Surrogate-model predictions

compound, method, remark, work of separation [J/m²]
Ce(111) on RuO2(101) (rutile structure), ML-estimated r2SCAN+rVV10, "this method has passed no lab check, and failed one on pairs that react", 5.29
F-43m BP(100) with a P4/nmm ThOTe(001) overlayer, ML-estimated r2SCAN+rVV10, -, 0.4
Pnma Cr3C2(001) on Pm-3m ZrRh3(110), ML-estimated r2SCAN+rVV10, -, 4.71
Cmcm ScGe(010) with a Cmcm BaPd(111) overlayer, ML-estimated r2SCAN+rVV10, -, 1.35
Pm-3m ThTe(111) with a P6/mmm ZrB2(10-11) overlayer, ML-estimated r2SCAN+rVV10, -, 2.35
I4/mcm CuAl2(110) with a Pm-3m TiRu(110) overlayer, ML-estimated r2SCAN+rVV10, -, 3.87
Fm-3m PtSn2(110) on I-42d CuAlSe2(110), ML-estimated r2SCAN+rVV10, this method failed a lab check: work of separation, 0.61
P63/mmc Ta3AlC2(0001) on P6/mmm NdGa2(10-11), ML-estimated r2SCAN+rVV10, -, 3.44
Ama2 Sr2SnS4(100) with a Fd-3m LaNi2(110) overlayer, ML-estimated r2SCAN+rVV10, this method failed a lab check: work of separation, 2.06
R3m GeTe(11-20) with a C2/c Ta6S(001) overlayer, ML-estimated r2SCAN+rVV10, this method failed a lab check: work of separation, 3.07
R-3m RbTmO2(0001) on Cmcm CsCuO(010), ML-estimated r2SCAN+rVV10, -, 0.63
P6/mmm YB2(10-10) with a Fm-3m Pt(111) overlayer, ML-estimated r2SCAN+rVV10, -, 6.14
Pm-3m TbMg(100) with a Fm-3m Ca(110) overlayer, ML-estimated r2SCAN+rVV10, -, 1.47
R3m KNO3(11-20) on R-3m CaCN2(01-12), ML-estimated r2SCAN+rVV10, -, 0.5
Pm-3m NdCd(111) with a P-62m Pd2Si(11-21) overlayer, ML-estimated r2SCAN+rVV10, -, 2.61
P63/mmc NbSe2(0001) on Fm-3m Cs2ZrCl6(100), ML-estimated r2SCAN+rVV10, this method failed a lab check: work of separation, 0.14
I4/m Nb5Se4(110) with a Fm-3m La(111) overlayer, ML-estimated r2SCAN+rVV10, -, 1.98
R-3m KNdS2(10-11) with a Fm-3m Ir(110) overlayer, ML-estimated r2SCAN+rVV10, this method failed a lab check: work of separation, 1.61
Pnnm Zr2Se(110) with a P-62m Pt2Ge(10-10) overlayer, ML-estimated r2SCAN+rVV10, -, 3.93
Ni(111)/rock salt-structured HfN(001) interface, ML-estimated r2SCAN+rVV10, "this method has passed no lab check, and failed one on pairs that react", 3.67
R-3m NaYS2(0001) with a P-6m2 NbN(10-10) overlayer, ML-estimated r2SCAN+rVV10, this method failed a lab check: work of separation, 0.45
Pm-3m TiRe(110) with a Fd-3m YRh2(110) overlayer, ML-estimated r2SCAN+rVV10, -, 4.62
R-3m GeSb2Te4(0001) with a Fm-3m NbN(100) overlayer, ML-estimated r2SCAN+rVV10, this method failed a lab check: work of separation, 0.8
F-43m ScNiSb(110) with a R-3m PtCoO2(01-12) overlayer, ML-estimated r2SCAN+rVV10, this method failed a lab check: work of separation, 2.95
P6/mmm ScB2(0001) with a Fm-3m PmPo(100) overlayer, ML-estimated r2SCAN+rVV10, -, 2.17
F-43m ZnTe(100) with a Pm-3m Fe4N(100) overlayer, ML-estimated r2SCAN+rVV10, this method failed a lab check: work of separation, 2.03
I4/mcm CuAl2(110) with a Pm-3m ScPt3(111) overlayer, ML-estimated r2SCAN+rVV10, -, 3.89
P4/nmm CuMnAs(001) on F-43m GaSb(100), ML-estimated r2SCAN+rVV10, this method failed a lab check: work of separation, 1.85
I4/mcm CuAl2(110) on Im-3m W(110), ML-estimated r2SCAN+rVV10, -, 4.15
Pm-3m FeRh(100) with a P-3m1 Co2AlSi2(11-20) overlayer, ML-estimated r2SCAN+rVV10, -, 3.63
C2/m Ti8Se3(001) with a Fm-3m Ir2P(110) overlayer, ML-estimated r2SCAN+rVV10, -, 3.91
P3221 SiO2(10-11) with a R-3m KLaTe2(10-14) overlayer, ML-estimated r2SCAN+rVV10, -, 1.29